Surrogate-model predictions

| formula | case | theory | result |
|---|---|---|---|
| m-zirconium(IV) oxide | La-Na pair (La_Zr–Na_Zr) | surrogate hybrid DFT (HSE06) | pairing energy (Fermi level at the host's own trapped hole's level, > 0 is attractive) 0.5 eV |
| zinc-blende indium monophosphide | interstitial Ru (Ruᵢ) diffusion, charge state +2 | estimated hybrid DFT (HSE06) | migration barrier 1.44 eV |